Estimated by a model fitted to DFT

With surrogate HSE06 hybrid DFT, we obtain for P on Al's site next to Zn on Al's site in α-Al2O3 (R-3c) an E$_b$ (positive = bound) for P$_{\mathrm{Al}}^{+2}$ + Zn$_{\mathrm{Al}}^{-1}$ ⇌ (P$_{\mathrm{Al}}$–Zn$_{\mathrm{Al}}$)$^{+1}$ of 1.14 eV. Calculations on a Fe$_{\mathrm{Mo}}$-Lu$_{\mathrm{Mo}}$ pair in 2H-moly disulfide with ML-predicted HSE06 hybrid DFT yield an E$_b$ (positive = bound) for Fe$_{\mathrm{Mo}}^{0}$ + Lu$_{\mathrm{Mo}}^{-1}$ ⇌ (Fe$_{\mathrm{Mo}}$–Lu$_{\mathrm{Mo}}$)$^{-1}$ of -0.03 eV. With ML-predicted HSE06 hybrid DFT, we obtain for a C$_{\mathrm{i}}$-K$_{\mathrm{i}}$ pair in m-hafnium(IV) oxide an E$_b$ (positive = bound) for neutral pair from neutral constituents of 2.62 eV. Calculations on Al on Si's site next to interstitial F in Si2N2O (Cmc21) with ML-predicted HSE06 hybrid DFT yield an E$_b$ (positive = bound) for Al$_{\mathrm{Si}}^{-1}$ + F$_{\mathrm{i}}^{-3}$ ⇌ (Al$_{\mathrm{Si}}$–F$_{\mathrm{i}}$)$^{-4}$ of -1.2 eV. With ML-predicted r2SCAN meta-GGA, we obtain for diffusion of the Sc$_{\mathrm{Zr}}$-Vac$_{\mathrm{Zr}}$ complex in tetragonal zirconium(IV) oxide (q = -5) a migration barrier of 3.02 eV. Calculations on a Ga$_{\mathrm{N}}$-K$_{\mathrm{Al}}$ pair in aluminium nitride with ML-predicted HSE06 hybrid DFT yield an E$_b$ (positive = bound) for Ga$_{\mathrm{N}}^{+1}$ + K$_{\mathrm{Al}}^{-2}$ ⇌ (Ga$_{\mathrm{N}}$–K$_{\mathrm{Al}}$)$^{-1}$ of 2.42 eV. With surrogate HSE06 hybrid DFT, we obtain for a Na$_{\mathrm{Al}}$-C$_{\mathrm{i}}$ pair in rhombohedral lanthanum aluminium oxide an E$_b$ (positive = bound) for Na$_{\mathrm{Al}}^{-2}$ + C$_{\mathrm{i}}^{0}$ ⇌ (Na$_{\mathrm{Al}}$–C$_{\mathrm{i}}$)$^{-2}$ of 0.61 eV. Calculations on substitutional magnesium neighboring a vanadium interstitial in cubic carbon (Fd-3m, No. 227) with estimated HSE06 hybrid DFT yield an E$_b$ (positive = bound) for E$_F$ at the VBM of 2.59 eV. With ML-estimated HSE06 hybrid DFT, we obtain for P on Si's site next to interstitial Cu in 3C-SiC (F-43m) an E$_b$ (positive = bound) for P$_{\mathrm{Si}}^{+1}$ + Cu$_{\mathrm{i}}^{+1}$ ⇌ (P$_{\mathrm{Si}}$–Cu$_{\mathrm{i}}$)$^{+2}$ of -0.43 eV. Calculations on a Ge$_{\mathrm{Si}}$-Li$_{\mathrm{i}}$ pair in α-quartz silicon(IV) oxide with ML-HSE06 hybrid DFT (remark: shallow levels aren't counted) yield a (+1/-1) transition level above the valence band of 5.45 eV. Calculations on a Vac$_{\mathrm{O}}$-La$_{\mathrm{i}}$ pair in A-type lanthanum sesquioxide with ML-HSE06 hybrid DFT (remark: shallow levels aren't counted) yield a (-2/-3) triple acceptor level above the valence band of 5.11 eV. Calculations on a Mg$_{\mathrm{Ga}}$-Y$_{\mathrm{Ga}}$ pair in gallium mononitride with surrogate HSE06 hybrid DFT yield an E$_b$ (positive = bound) for neutral pair from neutral constituents of 0.08 eV. With ML-predicted HSE06 hybrid DFT, we obtain for interstitial N next to interstitial vanadium (V, which isn't a vacancy) in diamond cubic Si (Fd-3m) an E$_b$ (positive = bound) for N$_{\mathrm{i}}^{-1}$ + vanadium$_{\mathrm{i}}^{+1}$ ⇌ (N$_{\mathrm{i}}$–vanadium$_{\mathrm{i}}$)$^{0}$ of 2.29 eV. With ML-estimated HSE06 hybrid DFT, we obtain for a W$_{\mathrm{Zn}}$-K$_{\mathrm{i}}$ pair in zinc monoselenide an E$_b$ (positive = bound) for W$_{\mathrm{Zn}}^{-1}$ + K$_{\mathrm{i}}^{+1}$ ⇌ (W$_{\mathrm{Zn}}$–K$_{\mathrm{i}}$)$^{0}$ of 0.6 eV. Calculations on Ni on In's site next to a vacancy of In in bixbyite In2O3 (Ia-3) with ML-HSE06 hybrid DFT (remark: shallow levels aren't counted) yield a (-1/-2) double acceptor level above the valence band of 2.45 eV. Calculations on B on Si's site next to Cr on Ge's site in zinc-blende SiGe (F-43m) (an ordered alloy) with ML-predicted HSE06 hybrid DFT yield an E$_b$ (positive = bound) for B$_{\mathrm{Si}}^{-1}$ + Cr$_{\mathrm{Ge}}^{0}$ ⇌ (B$_{\mathrm{Si}}$–Cr$_{\mathrm{Ge}}$)$^{-1}$ of 0.08 eV. Calculations on diffusion of the Al$_{\mathrm{In}}$-Vac$_{\mathrm{In}}$ complex in indium monophosphide (q = -3) with ML-HSE06 hybrid DFT yield a migration barrier of 2.33 eV. Calculations on interstitial Be next to interstitial Mn in zinc-blende GaP (F-43m) with ML-HSE06 hybrid DFT (remark: shallow levels aren't counted) yield a (+2/+1) double donor level above the valence band of 0.69 eV. With surrogate HSE06 hybrid DFT, we obtain for a Li$_{\mathrm{i}}$-O$_{\mathrm{i}}$ pair in monoclinic gallium sesquioxide (remark: shallow levels aren't counted) a (+2/+1) double donor level above the valence band of 0.97 eV. Calculations on a Mg$_{\mathrm{Sn}}$-Cu$_{\mathrm{i}}$ pair in tetragonal rutile tin(IV) oxide with ML-HSE06 hybrid DFT yield an E$_b$ (positive = bound) for Mg$_{\mathrm{Sn}}^{-2}$ + Cu$_{\mathrm{i}}^{+1}$ ⇌ (Mg$_{\mathrm{Sn}}$–Cu$_{\mathrm{i}}$)$^{-1}$ of 1.63 eV. With ML-HSE06 hybrid DFT, we obtain for an In$_{\mathrm{Zn}}$-Li$_{\mathrm{Zn}}$ pair in zinc telluride an E$_b$ (positive = bound) for neutral pair from neutral constituents of 2.6 eV. With estimated r2SCAN meta-GGA, we obtain for interstitial titanium diffusion in wurtzite beryllium monoxide (q = +4) a migration barrier of 2.42 eV. With ML-HSE06 hybrid DFT, we obtain for a Ge$_{\mathrm{Ti}}$-Cr$_{\mathrm{i}}$ pair in anatase titanium(IV) oxide (I4$_1$/amd, No. 141) an E$_b$ (positive = bound) for Ge$_{\mathrm{Ti}}^{0}$ + Cr$_{\mathrm{i}}^{+1}$ ⇌ (Ge$_{\mathrm{Ti}}$–Cr$_{\mathrm{i}}$)$^{+1}$ of 0.16 eV. Calculations on a C$_{\mathrm{i}}$-Cu$_{\mathrm{i}}$ pair in gallium monoarsenide with estimated HSE06 hybrid DFT yield an E$_b$ (positive = bound) for C$_{\mathrm{i}}^{-1}$ + Cu$_{\mathrm{i}}^{+1}$ + e⁻ ⇌ (C$_{\mathrm{i}}$–Cu$_{\mathrm{i}}$)$^{-1}$ of 1.06 eV. Calculations on a Cu$_{\mathrm{Zn}}$-Sc$_{\mathrm{Zn}}$ pair in zinc monoxide with estimated HSE06 hybrid DFT yield an E$_b$ (positive = bound) for neutral pair from neutral constituents of 0.4 eV.